Values estimated by a neural network for possibly hypothetical materials.

When amorphous Zn50Mg23Ga18In9 oxide is calculated with ML-r2SCAN+rVV10 (remark: a learned potential made the glass), the E-modulus is 102 GPa.
When glassy Ir51W49 (at.%) is calculated with ML-DFT (r2SCAN) (remark: a learned potential made the glass; the modulus is about 15% above a fully relaxed glass's), the E-modulus is 222 GPa.